Within ML-r2SCAN with HSE06 band edges, a Zr₅Te₄/InGaP₂ (110) stack (remark: this method failed a lab check) is found to have a p-type Schottky barrier height of 0.89 eV.
Within ML-r2SCAN with HSE06 band edges, a ScNiGa₂/Ga₂AsSb (001) stack (remark: this method failed a lab check) is found to have a p-type Schottky barrier height of 0.46 eV.
Within ML-r2SCAN with HSE06 band edges, Fe on SiGe(110) (remark: this method failed a lab check) is found to have a p-type Schottky barrier height of 0.39 eV.
Within ML-r2SCAN with HSE06 band edges, a LaGe/AlN (0001) stack (remark: this method failed a lab check) is found to have a p-type Schottky barrier height of 3.70 eV.
Within ML-r2SCAN with HSE06 band edges, HfB2 on AlGaN2(10-10) (remark: this method failed a lab check) is found to have a p-type Schottky barrier height of 2.52 eV.
a Ti₃Au/Ge (110) stack was studied in ML-r2SCAN with HSE06 band edges (remark: this method failed a lab check), where its p-type Schottky barrier height equals 0.12 eV.
Within ML-r2SCAN with HSE06 band edges, a CrGe/CdS (0001̄) stack (remark: this method failed a lab check) is found to have a p-type Schottky barrier height of 1.78 eV.
TiCu2Al on AlN(000-1) was studied in ML-r2SCAN with HSE06 band edges (remark: this method failed a lab check), where its p-type Schottky barrier height equals 3.39 eV.